Formula	Symmetry	System	Functional	Remark	Result
Mo(110) on YAlO3(010) (orthorhombic perovskite structure)	-	-	ML-r2SCAN+rVV10 with HSE06 band edges	-	electron barrier height 3.52 eV
Zn0.0625Cd0.9375Se/In0.125Ga0.875As0.3125Sb0.6875 on ZnTe(001)	-	-	ML-HSE06+SOC	this method failed a lab check	valence-band edge of the first layer above that of the second layer -1.32 eV
amorphous Ta0.8Hf0.2O2.4/InGaAs2 insulator-semiconductor interface	-	-	ML-r2SCAN with hybrid band edges	a learned potential made the glass; this method failed a lab check	electron tunneling barrier 2.15 eV
Zr3SnO7	P21/m	(101) surface, from the bulk band edges	ML-HSE	-	ionization potential 5.99 eV
Sn2HgAsIr2	C2/m	-	ML-r²SCAN	-	average linear thermal expansion coefficient at 300 K 9.7 ppm/°C
R-3m Bi3Se4(0001)/P-3m1 Ho2O2Se(0001)	-	-	ML-r2SCAN+rVV10 with HSE06 band edges	this method failed a lab check; 4f levels left out	electron barrier height 2.58 eV
Na2ZnH4	Pnma	-	ML-HSE	-	electronic part of the relative permittivity (εel) 3.08
SrLaZrTaO4N2	Pc	-	ML-HSE	-	estimated energy band gap 3.12 eV
ZrSbSe	C2/m	-	ML-r²SCAN	-	plasma energy 2.40 eV
strontium titanate	P21/c	(100) surface plane	ML-r²SCAN	-	surface energy 0.79 J/m2
amorphous Al2O3 with a crystalline Ru3Pt overlayer, with 2 interfacial O atoms per nm²	-	-	ML-r²SCAN	a learned potential made the glass; this method failed a lab check	metal gate effective work function 5.32 eV
amorphous La57Al39Ta4 oxide	-	-	ML-r2SCAN+rVV10	a learned potential made the glass	formation energy E_f -3.54 eV atom⁻¹
Ba3Al3CuSb8Pd6Pt3	P4/mmm	-	ML-r²SCAN	-	plasma energy 3.79 eV
Fe15MoO18(O2)7	Cm	-	ML-r²SCAN	-	bulk modulus K 147 GPa
amorphous SiO2 with a crystalline CdNb overlayer	-	-	ML-r²SCAN	a learned potential made the glass	unrelaxed work of adhesion 0.84 J/m2
copper	P6/mmm	isolated Sc solute atom	ML-r²SCAN	-	enthalpy of solution from the pure element -0.11 eV